A fitted model's guesses for materials that may not exist

[ML-HSE06] Np₂C₂S [#15]: predicted band gap Eg = 0.05 eV
[ML-HSE06] YSn3S6 [P21/m]: predicted band gap Eg = 0.00 eV
[ML-HSE06] BaLiSbS₃ [#55]: predicted band gap Eg = 2.61 eV
[ML-HSE06] AgTlS [#62]: predicted band gap Eg = 1.22 eV
[ML-HSE06] In₃MnCa₂Se₃S₅ [#2]: predicted band gap Eg = 0.98 eV
[ML-G0W0 with spin-orbit coupling] Ti₂Tb₄SrGeO₁₃ [#143] (remark: 4f levels left out): predicted band gap Eg = 5.50 eV
[ML-HSE06] CrSbP₂O₈ [#160]: predicted band gap Eg = 4.19 eV
[ML-HSE06] Al₃Sc₅O₁₂ [#1]: predicted band gap Eg = 5.99 eV
[ML-HSE06] CdRa₂Se₃ [#164]: predicted band gap Eg = 2.19 eV
[ML-HSE06] Mg₇Th₇Ge₃N₁₈ [#1]: predicted band gap Eg = 3.10 eV
[ML-HSE06] Ba2LaGaSe5 [Cmc21]: predicted band gap Eg = 1.82 eV
[ML-HSE06] GeSe₂O₆ [#146]: predicted band gap Eg = 5.18 eV
[ML-HSE06] ReCs₃C₃ [#14]: predicted band gap Eg = 1.99 eV
[ML-HSE06] C₁₄H₁₄N₂NiO₅S₂ [#2]: predicted band gap Eg = 3.35 eV
[ML-HSE06] Al₃CuO₆ [#7]: predicted band gap Eg = 2.26 eV
[ML-HSE06] CrSn₈Ga₇F₄₀ [#167]: predicted band gap Eg = 4.57 eV